Surrogate-model predictions

Calculations on B at a site normally held by Si immediately neighbouring Zn on the Si sublattice in α-quartz SiO2 with ML-HSE06 yield a binding energy of the -2 complex of 0.17 eV.
Calculations on titanium on the carbon site next to an extra, interstitial iron atom in C [Fd-3m] with estimated HSE06 yield a binding energy (attraction positive) for Ti_C(0) + Fe_i(0) → Ti_C–Fe_i(0) of 1.69 eV.
Calculations on the Ca_Ga-Cu_i pair in β-Ga2O3 [C2/m] with ML-predicted HSE06 yield a binding energy with the Fermi level at the host's own trapped hole's level of 0.32 eV.
With ML-estimated HSE06, we obtain for a H atom at an interstitial site beside Ti replacing a C atom in 4H-SiC a binding energy for Ti_C(+2) + H_i(+1) → Ti_C–H_i(+3) of 0.29 eV.
With ML-HSE06, we obtain for a nearest-neighbor pair of an extra, interstitial F atom and Nb replacing a Hf atom in monoclinic HfO2 a complex binding energy with E_F at mid-gap of 0.35 eV.
Calculations on the As-on-Ga substitution and the Ga vacancy on neighbouring sites in zinc-blende GaAs with ML-HSE06 yield a binding energy evaluated at the valence band's top of 0.72 eV.
Calculations on an In_O substitution paired with interstitial F in bixbyite In2O3 with surrogate HSE06 yield a binding energy for In_O(+1) + F_i(-1) → In_O–F_i(0) of 1.3 eV.
With ML-HSE06, we obtain for the Fe interstitial as a nearest neighbour of Sn occupying one Ge site in zinc-blende SiGe (an ordered alloy) a binding energy for E_F pinned at the conduction band's bottom of 0.07 eV.
With surrogate HSE06, we obtain for one Li atom in an interstitial position in the first coordination shell of the Cl_i defect in silicon a binding energy (Fermi level at the conduction band's bottom) of 0.68 eV.
With ML-HSE06, we obtain for a complex of B replacing a Zr atom and a H atom at an interstitial site in HfZrO4 [Pc] (an ordered alloy) a binding energy (positive if they attract) (B_Zr(-1) + H_i(+1) → B_Zr–H_i(0)) of 1.28 eV.
With estimated HSE06, we obtain for a single In atom replacing Ge adjacent to Li occupying one Ge site in argutite (GeO2) a charge-neutral pair binding energy of 1.23 eV.
Calculations on P at a site normally held by Zr next to F occupying one O site in monoclinic ZrO2 [P21/c] with estimated HSE06 yield a neutral complex dissociation energy of 1.75 eV.